Crystal  Method  Remark  ρ [g/cm3]
amorphous Al63Ta32La5 oxide  ML-r²SCAN+rVV10  a learned potential made the glass  5.39
non-crystalline In2O3-Al2O3-Ga2O3 (19 mol% Al2O3 and 10 mol% Ga2O3, balance In2O3)  ML-r²SCAN+rVV10  a learned potential made the glass  6.13
a-Ta72Cu28  ML-r²SCAN  a learned potential made the glass  14.87
a-Fe69P17Co14  ML-r²SCAN  a learned potential made the glass  7.37
non-crystalline Te63Sr37  ML-r²SCAN+rVV10  a learned potential made the glass  5.06
amorphous W72Fe28 oxide  ML-r²SCAN+rVV10  a learned potential made the glass  5.46
non-crystalline B2O3-SiO2-Al2O3-ZnO (molar ratio 33.8:55.2:4.1:6.9)  ML-r²SCAN+rVV10  a learned potential made the glass  2.15
non-crystalline SiO2-Al2O3-MgO-TiO2 (molar ratio 51.7:14.9:25.3:8)  ML-r²SCAN+rVV10  a learned potential made the glass  2.76
amorphous Co53Fe33Zn14  ML-r²SCAN  a learned potential made the glass  8.30
non-crystalline La2O3/Al2O3-doped HfO2 (7.3 mol% La2O3 and 5.6 mol% Al2O3)  ML-r²SCAN+rVV10  a learned potential made the glass  8.54
amorphous Si16Bi28As2Ta54  ML-r²SCAN+rVV10  a learned potential made the glass  12.25
non-crystalline In2O3-HfO2-Ga2O3-SiO2 (16.2 mol% HfO2, 6.3 mol% Ga2O3 and 3.6 mol% SiO2, balance In2O3)  ML-r²SCAN+rVV10  a learned potential made the glass  6.97
non-crystalline Si0.74Al0.16B0.1O0.9N0.65  ML-r²SCAN+rVV10  a learned potential made the glass  2.66
amorphous Y52Nb31P11Si6  ML-r²SCAN  a learned potential made the glass  5.37
amorphous Te22Se78  ML-r²SCAN+rVV10  a learned potential made the glass  4.65
a-Y73Ge27  ML-r²SCAN+rVV10  a learned potential made the glass  4.85